ML-GW (G0W0 from r2SCAN) predicts that NaAlP2Te6 in P-31c has an estimated electronic band gap of 2.05 eV.
ML-DFT-HSE06 gives V6Si2SbAsO24 in R-3 an estimated electronic band gap of 3.89 eV.
ML-DFT-HSE06 predicts that Cs3BiSe3 in C2/c, monoclinic has an estimated electronic band gap of 2.59 eV.
ML-DFT-HSE06 predicts that RbScCr2O8 in P-3m1, trigonal has an estimated electronic band gap of 3.80 eV.
ML-DFT-HSE06 gives HfZr3Ni4Mo4 in R3m an estimated electronic band gap of 0.00 eV.
ML-DFT-HSE06 gives Li2CdGeS4 in I-42m, tetragonal an estimated electronic band gap of 3.44 eV.
ML-DFT-HSE06 gives Pr6Si4MoS17Cl3 in P21/m, monoclinic (remark: 4f levels left out) an estimated electronic band gap of 2.41 eV.
ML-DFT-HSE06 gives CuP2O6 in C2/c an estimated electronic band gap of 4.46 eV.